Surrogate-model predictions

Formula & Theory & Remark & Result \\
\hline
tetragonal Ta4N5(100) on top of orthorhombic IrGe(101) & ML-r2SCAN+rVV10 & - & ideal work of separation (W_sep) 2.45 J/m^2 \\
Ru(0001) on HfSi(210) (FeB structure) & ML-r2SCAN+rVV10 & this method has passed no lab check, and failed one on pairs that react & separation work 4.24 J/m^2 \\
Pnma CoB(001) on Pm-3n V3Sn(100) & ML-r2SCAN+rVV10 & - & ideal work of separation (W_sep) 4.97 J/m^2 \\
Pm-3m ScAl3(110) on Fm-3m LaH2(110) & ML-r2SCAN+rVV10 & - & ideal work of separation (W_sep) 1.99 J/m^2 \\